ThScAgTe2S2O14 (space group P-1, triclinic) was studied in ML-r2SCAN+rVV10, where its me* equals 4.6 m0.
Within ML-HSE06, interstitial H in In7GeIrO8 (space group F-43m) (remark: further charges may be stable) is found to have a (0/+) level relative to the valence band maximum of 1.43 eV.
Within ML-r2SCAN+rVV10, a (010)-oriented C4H3GaN2O4 surface (space group C2/c, monoclinic) (from the bulk band edges) is found to have a VBM depth below vacuum of 7.29 eV.
Cd3P6SeS (space group Pca21, orthorhombic) was studied in ML-HSE06, where its electronic part of the relative permittivity (εel) equals 7.64.